Surrogate-model predictions

monoclinic HfO2, 1NN complex of the Mo-on-Hf substitution with one H atom in an interstitial position by ML-HSE06 (remark: shallow levels aren't counted) → position of the -1/-2 level above the VBM 4.82 eV
4H-SiC, Nb at a site normally held by Si next to B occupying one Si site by ML-HSE06 (remark: shallow levels aren't counted) → ε(0/-1) above the valence band maximum 2.23 eV
α-Al2O3, titanium on the aluminum site paired with a Cu_i interstitial by ML-HSE06 → complex binding energy, Ti_Al(0) + Cu_i(+1) → Ti_Al–Cu_i(+1) 0.41 eV